Machine-learning estimates (not calculations).

ML-HSE06 run on triclinic CdFeTi2O6 (P1) finished: electronic dielectric constant = 4.99
ML-r²SCAN and PBEsol+U run on monoclinic Fe2CuAg3Ge2Te8 (C2/c) finished: electronic dielectric constant = 18.2
ML-r2SCAN run on orthorhombic Zn2AsN3 (Cmc21) finished: electronic contribution to the dielectric constant from r2SCAN = 5.69
ML-HSE06 run on ZnAu2F12 (C2/c) finished: electronic dielectric constant = 2.71
ML-PBEsol run on orthorhombic Tb(SeO3)I (Pnma) finished: electronic dielectric constant = 3.87
ML-r2SCAN run on orthorhombic TiSn3O8 (Cmmm) finished: electronic contribution to the dielectric constant from r2SCAN = 4.66
ML-r²SCAN and r²SCAN+rVV10 run on monoclinic SrLaScS4 (P2/m) finished: electronic dielectric constant = 5.71
ML-HSE06 run on Zn2NiTiO5 (Ima2) finished: electronic dielectric constant = 4.45